Surrogate-model predictions

polar orthorhombic HfO2, Be interstitial next to the O interstitial | ML-HSE06 (remark: shallow levels aren't counted) | depth of the +2/0 level below the CBM 4.28 eV
InGaZnO4 (space group P2/m), As on Zn's site next to interstitial Co, an ordered alloy | estimated HSE06 (remark: shallow levels aren't counted) | charge transition level (+4/+3) below the conduction band minimum 1.69 eV